{"compound": "lithium bromide (100)/lanthanum hafnate (110) heterojunction", "method": "ML-r2SCAN+rVV10 with HSE06 band edges", "valence band step from La₂Hf₂O₇ to LiBr [eV]": 0.39}
{"compound": "P4/nmm NaMgAs(101) on P-4m2 Si3Ge(210) [diamond structure (310)]", "method": "ML-r2SCAN+rVV10 with HSE06 band edges", "valence band step from Si₃Ge to NaMgAs [eV]": -0.60}
{"compound": "tantalum borate (100)/Sr₃P₂O₈(01-12) heterojunction", "method": "ML-r2SCAN+rVV10 with HSE06 band edges", "valence band step from Sr₃P₂O₈ to TaBO₄ [eV]": -0.18}
{"compound": "gallium phosphide (110)/Lu₂WO₆(101) heterojunction, fit 2", "method": "ML-r2SCAN+rVV10 with HSE06 band edges", "valence band step from Lu₂WO₆ to GaP [eV]": 3.16}
{"compound": "silica(001) (P4₁2₁2)/titanium trisulfide (001) heterojunction", "method": "ML-r2SCAN+rVV10 with HSE06 band edges", "valence band step from TiS₃ to SiO₂ [eV]": -2.95}
{"compound": "P2/c GdTaO4(11-1) on P42/mnm SnO2(100)", "method": "ML-r2SCAN+rVV10 with HSE06 band edges", "remark": "4f levels left out", "valence band step from SnO₂ to GdTaO₄ [eV]": 0.32}
{"compound": "cubic carbon(111)/argon(100) heterojunction", "method": "ML-r2SCAN+rVV10 with HSE06 band edges", "valence band step from Ar to C [eV]": 3.76}
{"compound": "Ba₃In₂O₆(001)/indium nitride (11-20) heterojunction", "method": "ML-r2SCAN+rVV10 with HSE06 band edges", "valence band step from InN to Ba₃In₂O₆ [eV]": -0.81}